These calculated values have been blurred a little, so none is exact.

The approximate HSE06 hybrid DFT result for the migration barrier in all three dimensions of Na migration by the vacancy mechanism in CaF2 (Fm-3m, fluorite-type, on Ca's site, paired with a vacancy of Ca, charge -3) (remark: The guest and the vacancy have formal charges of one sign, so they may repel, and be kept together only by the definition) is about 1.7 eV.
Approximate HSE06 hybrid DFT puts the ΔE (substituting for Si in bulk Si0.5Ge0.5, relative to the main interface site) for Tl substituting for Ge or Si at the Si0.5Ge0.5/Si(110) heterointerface (1.19×10¹⁴ cm⁻²) (remark: the alloy is an ordered stand-in) at 0.01 eV.
For the (3+/+) transition level above the valence band for a vacancy of O next to interstitial H in rutile GeO2 (P42/mnm) (remark: the atom fills the vacancy), the approximate PBE0 value is 1.9 eV.
With the approximate r2SCAN meta-GGA functional, the relative energy ΔE at the substitutional Ga site in the third atomic layer of GaAs (main interface site taken as zero) for a substitutional Be impurity (Ga or In site) at the In0.25Ga0.75As/GaAs(001) interface (1.56×10¹⁴ cm⁻²) works out to about 0.07 eV.
Evaluating the pairing energy for (V_Si-H_i)^0 formed from V_Si^- + H_i^+ (positive = bound) for the complex formed by hydrogen at an interstitial site and a monovacancy in c-silicon with approximate HSE06 hybrid DFT gives about 2.22 eV.
Within approximate HSE06 hybrid DFT, the (4+/2+) transition level below the conduction band for Al on Mg's site next to N on O's site in MgO (Fm-3m) (remark: Al_Mg–N_O(+4) may not be converged) comes to about 6.40 eV.
